# Values estimated by a neural network for materials that may not exist

Calculations on a-In9Ge34Se57 with ML-r2SCAN with HSE06's shift (remark: a learned potential made the glass; this method failed a lab check) yield an estimated Tauc band gap of 1.15 eV.

With ML-r2SCAN meta-GGA, we obtain for YSr2O3F in Fmm2, orthorhombic a hole effective mass m_h* of 1.93 m_e.

With ML-r2SCAN meta-GGA, we obtain for Mo2Hf3Si3 in P6_3/mcm, hexagonal a plasma energy ħω_p of 2.54 eV.

Calculations on LaNi4Pt in F-43m with ML-r2SCAN meta-GGA yield an electron-phonon resistivity at 300 K of 31.4 μΩ-cm.

With ML-r2SCAN meta-GGA, we obtain for amorphous Fe26Al29Co33B12 (remark: a learned potential made the glass) a density of 6.29 g/cm3.

Calculations on the (111) surface plane of Ta3ReP4 in Pmm2, orthorhombic with ML-r2SCAN meta-GGA yield a γ_surf of 1.94 J/m².

Calculations on the (201) surface of BaZrP in P4/nmm with ML-RPBE yield an E_ad of C using RPBE of 2.04 eV.

Calculations on a-(La2O3)0.267(SiO2)0.519(Al2O3)0.215 with an ML model of a learned potential yield a density of 4.11 g/cm3.